# Predictions of a model fitted to DFT for known or invented materials (not first-principles results)

compound	space group	method	remark	result
non-crystalline GaGeAsSe (atomic ratio Ga:Ge:As:Se = 11:7:22:60)	-	ML-HSE	a learned potential made the glass	predicted gap without tail states 2.2 eV
CoMn2Ti	F-43m, #216	ML-r²SCAN	-	predicted band gap 0.0 eV
BiZn3Tl3H3S4O16	P1, #1	ML-r²SCAN+U+rVV10	-	bulk modulus 32 GPa
Mg3Ni2	P21/m	ML-r²SCAN	-	shear modulus 33 GPa